Task: estimate the ML-r2SCAN result for AgZn4 (space group P21/m).
Answer: shear modulus of elasticity 34.2 GPa